Estimated by a model fitted to DFT

4H-SiC (P63mc), (Sb_C–S_C) defect complex
functional: ML-predicted DFT-HSE06
E_bind (S_C²⁺ + Sb_C¹⁺ → (S_C–Sb_C)³⁺, positive means attraction): -0.88 eV

quartz-type GeO2, (Ga_Ge–Cl_O) defect complex
functional: ML-predicted DFT-HSE06
E_bind (Fermi level in the middle of the gap, positive means attraction): 1.55 eV

α-SnO (P4/nmm), C on O's site next to F on O's site
functional: ML-predicted DFT-HSE06
E_bind (Fermi level at the valence band maximum, positive means attraction): -0.44 eV

diamond cubic Si (Fd-3m), K on Si's site next to P on Si's site
functional: ML-predicted DFT-HSE06
E_bind (Fermi level at the valence band maximum, positive means attraction): 0.55 eV